Compound  Symmetry  System  Theory  Result
ordered Cs₄Mg₀.₅Zn₀.₅P₂  R3  for T = 300 K  ML-r2SCAN meta-GGA  isotopically pure κph 0.38 W/m-K
Se₃₀H₂₈Ga₂Cl₆O₁₀(001) surface  P1̄  from the bulk band edges  ML-HSE06 hybrid DFT  IP 6.11 eV